A fitted model's guesses for materials that may not exist (not simulated directly).

With ML-HSE06, we obtain for nitrogen replacing sulfur in GaS (P63/mmc) (remark: further charges may be stable) a transition level below conduction band (0/-1) of 1.8 eV.

Calculations on VMo11 (Immm) with ML-r2SCAN yield a reflectance (450 nm) of 59 %.

Calculations on MgRhO3 (P-1) with ML-r2SCAN+U shifted to the HSE06 gap yield a direct absorption at 589 nm of 33 per μm.

With ML-r2SCAN+rVV10, we obtain for F-43m ZnTe(110) grown on P21/c ZrO2(110) an interface dipole of 1.2 eV.

With ML-r2SCAN, we obtain for Sr3La6P2I2O24 (P21/m) an isochoric specific heat at 298 K of 0.39 J/(g K).

With ML-r2SCAN, we obtain for Ba4Pd3Ni16As4 (P-43n) a cohesive energy of 4.2 eV/atom.

With ML-r2SCAN, we obtain for Mg2CoIr5B2 (P4/mbm) a formation energy with spin-orbit coupling of -0.4 eV/atom.

With ML-r2SCAN+U shifted to the HSE06 gap, we obtain for ordered HgNa0.5Li0.5F3 (I4/mmm) an onset of direct absorption at 1 per μm of 4.6 eV.